{"compound": "BaCa3Sc2Ta2O12", "space_group": "Pn-3", "method": "ML-r2SCAN meta-GGA", "remark": "without LO-TO splitting", "highest zone-center phonon frequency [cm-1]": 838}
{"compound": "WGdBaKO6", "space_group": "F-43m", "method": "ML-r2SCAN meta-GGA", "remark": "without LO-TO splitting", "highest zone-center phonon frequency [cm-1]": 859}
{"compound": "ZnGeSiO5", "space_group": "P-1", "method": "ML-r²SCAN0", "remark": "without LO-TO splitting", "highest zone-center phonon frequency [cm-1]": 1054}
{"compound": "HInF4", "space_group": "P1", "method": "ML-r2SCAN meta-GGA", "remark": "without LO-TO splitting", "highest zone-center phonon frequency [cm-1]": 2435}
{"compound": "BeSn3BPdF13", "space_group": "P-1", "method": "ML-r²SCAN+rVV10", "remark": "without LO-TO splitting", "highest zone-center phonon frequency [cm-1]": 1161}
{"compound": "Ba4Mn3O10Bi", "space_group": "Pnma", "method": "ML-r²SCAN+U", "remark": "without LO-TO splitting", "highest zone-center phonon frequency [cm-1]": 694}
{"compound": "MoSiTi3O11", "space_group": "R-3c", "method": "ML-r²SCAN+U", "remark": "without LO-TO splitting", "highest zone-center phonon frequency [cm-1]": 963}
{"compound": "La3FeGaS7", "space_group": "P63", "method": "ML-r²SCAN+rVV10", "remark": "without LO-TO splitting", "highest zone-center phonon frequency [cm-1]": 384}